# Surrogate-model predictions for known or invented materials (not calculations)

We ran ML-HSE on BiO5SrTa in Cm and found that its high-frequency dielectric constant is 4.3. We ran ML-r²SCAN on ordered BeTe0.75Se0.25 in P-4m2 and found that its high-frequency dielectric constant is 6.5. When the zinc tantalum oxide ZnTa2O6 in P-31m is calculated with ML-HSE06, on the structure from r²SCAN, the ε∞ (HSE06) is 4.5. We ran ML-r²SCAN on SrIn2O4 in Pnma and found that its high-frequency dielectric constant ε∞ (r2SCAN) is 4.2. We ran ML-HSE on BCu2InSe4 in I-4 and found that its high-frequency dielectric constant is 7.9. When Br3NO10 in P2_1/c is calculated with ML-r²SCANh, the high-frequency dielectric constant is 3.1. When CaAl2O4 in Pna21 is calculated with ML-HSE, the high-frequency dielectric constant is 2.7. When K2Sr2AgH6PbAu in I4/mmm is calculated with ML-r²SCAN, the high-frequency dielectric constant is 7.4. We ran ML-HSE06, on the structure from r²SCAN+U on Ge2MgNiO6 in C2/c and found that its high-frequency dielectric constant is 3.4. When Cl4H2NpSnTl in P-31c is calculated with ML-HSE, the high-frequency dielectric constant is 4.2. We ran ML-HSE on FeGe2MgO6 in Amm2 and found that its high-frequency dielectric constant is 3.2. We ran ML-r²SCAN and r²SCAN+rVV10 on Ce4S12Si3 in R3c and found that its high-frequency dielectric constant is 5.9. When the barium indium oxide Ba2In2O5 in Pnma is calculated with ML-r²SCAN and HSE06, the high-frequency dielectric constant is 3.9. When BaCu2GeSeS3 in P1 is calculated with ML-r²SCAN and r²SCAN+rVV10, the high-frequency dielectric constant is 6.3. We ran ML-r²SCAN on the strontium lanthanum aluminum oxide Sr6La2Al4O15 in Cc and found that its high-frequency dielectric constant ε∞ (r2SCAN) is 3.5. When Na3MnCo2F10 in Pmma is calculated with ML-r²SCAN+U and HSE06, the high-frequency dielectric constant is 2.1. We ran ML-r²SCAN on Ca6Li2Mg3S12Zr in C2/m and found that its high-frequency dielectric constant ε∞ (r2SCAN) is 5.1. When B6H16C9N12 in P2/c is calculated with ML-r²SCAN, the high-frequency dielectric constant ε∞ (r2SCAN) is 2.6. When Cr2Na2O8Pd in P-1 is calculated with ML-HSE, the high-frequency dielectric constant is 3.7. We ran ML-r²SCAN and r²SCAN+rVV10 on B2Ga2O7Sr in Cmcm and found that its high-frequency dielectric constant is 2.9. When (PuO2)2(C2O4)(OH)2·2H2O in P-1 is calculated with ML-HSE, the high-frequency dielectric constant is 3.0. We ran ML-r²SCAN on Ag2HgSSiTe3 in P1 and found that its high-frequency dielectric constant ε∞ (r2SCAN) is 10. We ran ML-HSE on Zn2SiO4 in I-42d and found that its high-frequency dielectric constant is 3.0. When the rubidium potassium rhenium fluoride Rb2KReF6 in I4/mmm is calculated with ML-HSE, the high-frequency dielectric constant is 2.1.